A fitted model's guesses for materials that may not exist (not simulated directly):

When monoclinic Sr3MgCr3Rh3O13 (P2_1, no. 4) is calculated with ML-r2SCAN meta-GGA, the effective mass of electrons is 4.7 m_e.
When monoclinic SiBr3F (C2/m, no. 12) is calculated with ML-r²SCAN+rVV10, the effective mass of electrons is 0.57 m_e.
When RbBaBiF6 (Cc) is calculated with ML-r²SCAN+U+rVV10, the effective mass of electrons is 2.54 m_e.
When monoclinic potassium magnesium hydride (P2_1/c, no. 14) is calculated with ML-r2SCAN meta-GGA, the effective mass of electrons is 0.55 m_e.
When triclinic S8H11Br3Ti (P-1, no. 2) is calculated with ML-r²SCAN+rVV10, the effective mass of electrons is 10.0 m_e.
We ran ML-r²SCAN+rVV10 on monoclinic Tl3BiI6 (P2_1/c, no. 14) and found that its effective mass of electrons is 0.52 m_e.
When triclinic C15H9F9Sn (P-1, no. 2) is calculated with ML-r²SCAN+rVV10, the effective mass of electrons is 3.9 m_e.
When monoclinic Ba6P2NF3 (C2/m, no. 12) is calculated with ML-r²SCAN+rVV10, the effective mass of electrons is 0.58 m_e.
When Cs4Ni3O6 (P-1) is calculated with ML-r²SCAN+U, the effective mass of electrons is 23.2 m_e.
When Bi3Mn2O7 (Cm) is calculated with ML-r²SCAN+U, the effective mass of electrons is 1.03 m_e.
We ran ML-r²SCAN+rVV10 on monoclinic CsK3Rb4Sn8O12 (C2/m, no. 12) and found that its effective mass of electrons is 0.78 m_e.
We ran ML-r2SCAN meta-GGA on rhombohedral YSc2AlSnO8 (R-3c, no. 167) and found that its effective mass of electrons is 0.98 m_e.
We ran ML-r²SCAN+U on rhombohedral RaMn(BO3)2 (R-3, no. 148) and found that its effective mass of electrons is 4.1 m_e.
When triclinic Sc3Ta8CrN4O20 (P-1, no. 2) is calculated with ML-r²SCAN+U, the effective mass of electrons is 2.07 m_e.
When monoclinic Li4Mn3Cl10 (Cm, no. 8) is calculated with ML-r²SCAN+U+rVV10, the effective mass of electrons is 7.4 m_e.
When trigonal Sr2MnNiSn2O9 (P-3m1, no. 164) is calculated with ML-r²SCAN+U, the effective mass of electrons is 1.74 m_e.
We ran ML-r2SCAN meta-GGA on Hg3BeS4 (P-43m) and found that its effective mass of electrons is 0.119 m_e.
We ran ML-r²SCAN+rVV10 on Rb4LaAc3Te8 (R-3m) and found that its effective mass of electrons is 0.61 m_e.
We ran ML-r2SCAN meta-GGA on orthorhombic Sr2MgZrS5 (Cmc2_1, no. 36) and found that its effective mass of electrons is 0.69 m_e.
We ran ML-r²SCAN+rVV10 on orthorhombic germylrubidium (Pmn2_1, no. 31) and found that its effective mass of electrons is 0.54 m_e.
We ran ML-r²SCAN+rVV10 on trigonal BiSF (P3m1, no. 156) and found that its effective mass of electrons is 0.37 m_e.
When rhombohedral NaLi2PrBr6 (R3, no. 146) is calculated with ML-r2SCAN meta-GGA, the effective mass of electrons is 6.9 m_e.
We ran ML-r2SCAN meta-GGA on BiCuS2 (Pm) and found that its effective mass of electrons is 0.37 m_e.
When triclinic Au2Sb3Xe2F19 (P-1, no. 2) is calculated with ML-r²SCAN+rVV10, the effective mass of electrons is 11.7 m_e.